# Learned estimates of DFT results for known or invented materials

Crystal & Symmetry & Case & Method & Frequency at 90% cumulative lattice thermal conductivity [cm-1] \\
\hline
ScWN$_3$ & Ama2 & 300 K & ML-r2SCAN & 197 \\
Tl$_2$CdSnSe$_4$ & I$\bar{4}$2m & 300 K & ML-r2SCAN+rVV10 & 114 \\
SrMn(SeO$_4$)$_2$ & R$\bar{3}$ & 300 K & ML-r2SCAN+U & 218 \\
Mg$_2$FeZnSe$_4$ & I$\bar{4}$2m & 300 K & ML-r2SCAN+rVV10 & 91 \\
Li2Y2SiS6 & Cc & at 300 K & ML-r2SCAN & 106 \\
Ag$_2$PaGaSe$_4$ & I$\bar{4}$ & 300 K & ML-r2SCAN & 76 \\
MgV$_2$BiIrSe$_6$O$_3$ & P$\bar{1}$ & 300 K & ML-r2SCAN & 131 \\
Zn$_2$Cd$_3$In$_{10}$Se$_{12}$S$_8$ & Fd$\bar{3}$m & 300 K & ML-r2SCAN & 72.8 \\
SrIn$_2$O$_4$ & Fd$\bar{3}$m & 300 K & ML-r2SCAN & 143 \\
NiBS$_3$ & C2/m & 300 K & ML-r2SCAN+rVV10 & 177 \\
MgHfCoAl & F$\bar{4}$3m & 300 K & ML-r2SCAN & 132 \\
ZnMoH$_6$ & R$\bar{3}$ & 300 K & ML-r2SCAN+U & 159 \\
Rb2LiAsO4 & Cmc21 & at 300 K & ML-r2SCAN & 172 \\
SrMn(SO$_4$)$_2$ & R$\bar{3}$ & 300 K & ML-r2SCAN+U & 192 \\
Mn2ZnB6Se12 & No. 82 & for T = 300 K & ML-r2SCAN+rVV10 & 91 \\
SmMoO$_4$F & P2$_1$/c & 300 K & ML-r2SCAN+U & 235 \\
S$_4$FeRuO$_8$ & Cmmm & 300 K & ML-r2SCAN+U & 163 \\
Sn$_2$SeS$_3$ & Pm & 300 K & ML-r2SCAN+rVV10 & 117 \\
Ta$_2$Te$_2$O$_{11}$ & P3$_2$21 & 300 K & ML-r2SCAN+U & 144 \\
BiCuP2S6 & P-1 & at 300 K & ML-r2SCAN & 79 \\
BaZn2N2 & Pnma & at 300 K & ML-r2SCAN & 164 \\
SbPN$_2$ & Pnma & 300 K & ML-r2SCAN & 293 \\
KGdS$_2$ & R$\bar{3}$m & 300 K & ML-r2SCAN+rVV10 & 127 \\
K2NiO2 & Cmc21 & at 300 K & ML-r2SCAN+U & 224 \\
BaGaSiH & P3m1 & 300 K & ML-r2SCAN & 119 \\
PuMg$_2$MnO$_3$F$_4$ & Pnma & 300 K & ML-r2SCAN & 239 \\
Na$_2$Te & Pnma & 300 K & ML-r2SCAN+rVV10 & 101 \\
PbFCl-type LaSF & - & 300 K & ML-r2SCAN & 178 \\
BiGaO$_3$ & R3c & 300 K & ML-r2SCAN & 185 \\
Sr$_2$Ni$_2$OF$_6$ & Fd$\bar{3}$m & 300 K & ML-r2SCAN+U & 233 \\
HfSn$_2$S$_6$ & C2/m & 300 K & ML-r2SCAN+rVV10 & 102 \\
CdTcO$_4$Cl & C2/m & 300 K & ML-r2SCAN & 149 \\